Estimated by a model fitted to DFT

PdCu3(110)/Mg2GeO4(110) was studied in ML-estimated r2SCAN+rVV10 (remark: this method failed a lab check: work of separation), where its ideal work of separation equals 1.49 J m⁻².
RbHoSe2(0001)/CaMg2Sb2(0001) was studied in ML-estimated r2SCAN+rVV10, where its ideal work of separation equals 0.25 J m⁻².
P63/mmc Al5C3N(0001) on P63/mmc CuScO2(10-10) was studied in ML-estimated r2SCAN+rVV10, where its ideal work of separation equals 0.85 J m⁻².
Ti2O3(0001)/Si2N2O(010) was studied in ML-estimated r2SCAN+rVV10 (remark: this method failed a lab check: work of separation), where its ideal work of separation equals 2.86 J m⁻².
MnAl(001)/In(101) was studied in ML-estimated r2SCAN+rVV10, where its ideal work of separation equals 2.27 J m⁻².
ZrB2(10-11)/La2O2Te(103) was studied in ML-estimated r2SCAN+rVV10 (remark: this method failed a lab check: work of separation), where its ideal work of separation equals 1.7 J m⁻².
Within ML-estimated r2SCAN+rVV10, an Ag(111) coating on TiSi-terminated Ti5Si3(0001) (Mn5Si3 type) (remark: this method has passed no lab check, and failed one on pairs that react) is found to have an ideal work of separation of 2.29 J m⁻².
Ta2Se(001)/TiSi(210) was studied in ML-estimated r2SCAN+rVV10, where its ideal work of separation equals 0.72 J m⁻².